Within ML-PBEsol+U, NaVO3 (P-1) is found to have a static εr of 7.9.
Within ML-r2SCAN, MgTiO3 (P21/m) is found to have a static εr of 10.0.
Within ML-r2SCAN and r2SCAN+rVV10, MoNCl3 (P-1) is found to have a static εr of 5.14.
La3Cr4BiO16F4 (C2/m) was studied in ML-r2SCAN, where its static εr equals 15.1.
HoNd3O6 (C2) was studied in ML-r2SCAN, where its static εr equals 13.7.
KV2PS10 (Pc) was studied in ML-HSEsol, where its static εr equals 8.6.
NaCdHP2O7 (Amm2) was studied in ML-r2SCAN, where its static εr equals 6.8.
Al5As2SbSe3 (I-43d) was studied in ML-r2SCAN, where its static εr equals 9.5.